tetragonal Ni$_{15}$PdSb$_4$ (P4/mmm), (115)-oriented surface | an ML model of the study of adsorption in HSE06 (starting from r2SCAN's structures) | S adsorption energy (HSE06) -2.10 eV
rhombohedral SrInGa$_5$SnPd (R3m), (11-20)-oriented surface | ML-RPBE | E$_{ad}$ of H using RPBE 0.07 eV
monoclinic ZrCr$_5$P$_3$ (P2$_1$/m), (001)-oriented surface | ML-RPBE | E$_{ad}$ of O using RPBE -1.74 eV
orthorhombic YGe$_4$N$_5$ (Immm), (010)-oriented surface | ML-RPBE | E$_{ad}$ of O using RPBE 0.80 eV
orthorhombic CaFeN$_3$ (Pmma), (012)-oriented surface | an ML model of the study of adsorption in HSE06+D4 (starting from r2SCAN's structures) | ΔE$_{ads}$ of O (HSE06-D4) 0.13 eV
orthorhombic Ni$_3$Zn$_5$ (Cmmm), (131)-oriented surface | an ML model of the study of adsorption in HSE06+D4 (starting from r2SCAN's structures) | ΔE$_{ads}$ of F (HSE06-D4) -0.68 eV
Ba3 Ce1 Se7(010) (#44) | an ML model of the study of adsorption in HSE06+D4 (starting from r2SCAN+rVV10's structures) | HSE06-D4 adsorption energy of CO -0.38 eV
triclinic LiScAg$_6$Po$_4$Pd$_2$ (P-1), (1-10)-oriented surface | an ML model of the study of adsorption in HSE06 (starting from r2SCAN's structures) | adsorption energy E$_{ads}$ of CO calculated with the HSE06 hybrid functional -0.88 eV
orthorhombic YRuGaSb$_3$ (Cmce), (041)-oriented surface | ML-RPBE | E$_{ad}$ of H using RPBE -0.21 eV
monoclinic ordered Mg$_{0.5}$Zn$_{0.5}$Te (Cm), (001)-oriented surface | an ML model of the study of adsorption in HSE06 (starting from r2SCAN's structures) | H adsorption energy (HSE06) 1.64 eV
orthorhombic Ba$_5$Sr$_4$Ca$_6$Si$_{30}$ (Immm), (110)-oriented surface | an ML model of the study of adsorption in HSE06+D4 (starting from r2SCAN's structures) | ΔE$_{ads}$ of H (HSE06-D4) -0.59 eV
rhombohedral HfS (hafnium monosulfide) (R3m), (0001)-oriented surface | an ML model of the study of adsorption in HSE06 (starting from r2SCAN's structures) | H adsorption energy (HSE06) -1.26 eV
GdNi2Si3 (I4/mmm), (101) surface | ML-DFT-r2SCAN | H adsorption energy (r2SCAN) -0.74 eV
Ce3AlCd8FeGe2S19 (P63), (20-21) surface | ML-DFT-r2SCAN | H adsorption energy (r2SCAN) -0.32 eV
hexagonal Li$_2$Co$_3$Si (P6$_3$/mmc), (10-10)-oriented surface | an ML model of the study of adsorption in HSE06 (starting from r2SCAN's structures) | adsorption energy E$_{ads}$ of NH$_3$ calculated with the HSE06 hybrid functional -0.75 eV
Cr6 S8 U1(21-31) (#148) | ML-RPBE | E$_{ad}$ of O using RPBE -0.81 eV
Cr2GeC (P63/mmc), (10-10) surface | ML-RPBE | ΔE_CO* (RPBE) -1.17 eV
tetragonal Hf$_4$NbN$_4$ (I4/m), (100)-oriented surface | ML-RPBE | ΔE_OH* (RPBE) -1.88 eV
SnGeO2F4 (C2/m), (131) surface | an ML model of the study of adsorption in HSE06 (starting from r2SCAN+rVV10's structures) | adsorption energy E$_{ads}$ of H$_2$O calculated with the HSE06 hybrid functional -1.14 eV
orthorhombic Ti$_2$SnN (Cmcm), (010)-oriented surface | an ML model of the study of adsorption in HSE06+D4 (starting from r2SCAN's structures) | HSE06-D4 adsorption energy of OH -0.35 eV
orthorhombic Co$_2$PN$_3$ (Cmc2$_1$), (310)-oriented surface | ML-DFT-r2SCAN | OH adsorption energy using the regularized-restored SCAN (r²SCAN) functional -0.79 eV
tetragonal Cu$_2$As (P4/nmm), (001)-oriented surface | ML-RPBE | ΔE_OH* (RPBE) 0.77 eV
rhombohedral Ca$_2$BiZrO$_6$ (R3), (01-15)-oriented surface | ML-RPBE | ΔE_CO* (RPBE) -0.56 eV
ZnGa2Te4 (Pc), (010) surface | an ML model of the study of adsorption in HSE06 (starting from r2SCAN's structures) | H adsorption energy (HSE06) 0.70 eV
orthorhombic MgHf$_5$Ru$_6$ (Immm), (010)-oriented surface | ML-RPBE | ΔE_CO* (RPBE) -2.13 eV
tetragonal Ti$_3$Re$_2$As (P4/mmm), (001)-oriented surface | ML-DFT-r2SCAN | F adsorption energy (r2SCAN) -2.06 eV
orthorhombic ZrNiHf (Pnma), (210)-oriented surface | ML-DFT-r2SCAN | H adsorption energy (r2SCAN) -1.11 eV
SmZn3GaGe (C2), (20-1) surface | ML-RPBE | ΔE_CH$_3$* (RPBE) 0.73 eV
DyTaC2 (R-3m), (10-14) surface | an ML model of the study of adsorption in HSE06 (starting from r2SCAN's structures) | N adsorption energy (HSE06) -0.40 eV
hexagonal Fe$_2$P (diiron phosphide) (P-62m), (11-21)-oriented surface | ML-RPBE | ΔE_OH* (RPBE) -0.35 eV
In2NiZn (Fm-3m), (110) surface | ML-DFT-r2SCAN | Cl adsorption energy (r2SCAN) -1.09 eV
tetragonal ordered Ti$_{0.5}$Zr$_{0.5}$ (P4/nmm), (104)-oriented surface | ML-RPBE | E$_{ad}$ of O using RPBE -3.19 eV